Surrogate-model predictions

{"formula": "Fm-3m NdSb(100) on Fd-3m PrMg2(111)", "xc": "ML-predicted r2SCAN+rVV10", "work of separation [J/m²]": 1.47}
{"formula": "Pt3Sn(111) on SiO2(110) (rutile structure)", "xc": "ML-predicted r2SCAN+rVV10", "remark": "this method failed a lab check: a work of adhesion's change between two substrates", "work of separation [J/m²]": 0.63}
{"formula": "Pm-3m TiRu(100) on Pm-3m SrMg(100)", "xc": "ML-predicted r2SCAN+rVV10", "work of separation [J/m²]": 3.24}
{"formula": "Pnnm NiSb2(010) on I4/mcm Ta2Si(101)", "xc": "ML-predicted r2SCAN+rVV10", "work of separation [J/m²]": 2.22}
{"formula": "I4/mcm Ta2B(001) on Fm-3m Pt(100)", "xc": "ML-predicted r2SCAN+rVV10", "work of separation [J/m²]": 6.66}
{"formula": "I-42m V3S(100) on P2_13 RhSi(100)", "xc": "ML-predicted r2SCAN+rVV10", "work of separation [J/m²]": 3.26}
{"formula": "I4/mmm TiGa3(112) on Cm AlGa3N4(010) [wurtzite (11-20)]", "xc": "ML-predicted r2SCAN+rVV10", "remark": "this method failed a lab check: work of separation", "work of separation [J/m²]": 2.32}
{"formula": "I4/mmm Ca4As2O(101) on I4/mmm OsAl2(110)", "xc": "ML-predicted r2SCAN+rVV10", "work of separation [J/m²]": 1.64}